Within ML-DFT (r2SCAN), Nb3Ru2 (C2/m) is found to have a longitudinal sound speed of 5.8 km/s. Within ML-DFT (r2SCAN), BaPdCaSi2 (R3m) is found to have a longitudinal sound speed of 4.3 km/s. Within ML-DFT (r2SCAN), orthorhombic Ca$_6$Mg$_3$Ti$_5$Al$_4$ (No. 65) is found to have a longitudinal sound speed of 5.8 km/s. monoclinic Tl$_2$Ge$_2$O$_7$ (No. 12) was studied in ML-DFT (r2SCAN), where its longitudinal sound speed equals 5.0 km/s. Within ML-r²SCAN+rVV10, orthorhombic BaAu$_2$PbSe$_4$ (No. 23) is found to have a longitudinal sound speed of 2.4 km/s. β-CdC$_2$O$_4$ was studied in ML-DFT (r2SCAN), where its longitudinal sound speed equals 4.7 km/s. monoclinic VYSe$_4$ (No. 12) was studied in ML-r²SCAN+rVV10, where its longitudinal sound speed equals 3.1 km/s. ScRh6In (P4/mmm) was studied in ML-DFT (r2SCAN), where its longitudinal sound speed equals 5.5 km/s.